Task: estimate the ML-r²SCAN result for the (001) surface of Ba2InAl7 [P-4m2].
Answer: vacuum work function 2.58 eV

Q: What does ML-r²SCAN+rVV10 give for a-SiO2-Y2O3 (molar ratio 97.4:2.6) (remark: a learned potential made the glass)?
A: The mass density (ρ) is 2.35 g/cm3.